Neural-network predictions for materials that may not exist (not simulated directly).

crystalline RuMg/ZrO₂ interface | ML-r²SCAN (remark: a learned potential made the glass; this method failed a lab check) | effective metal work function: 3.77 eV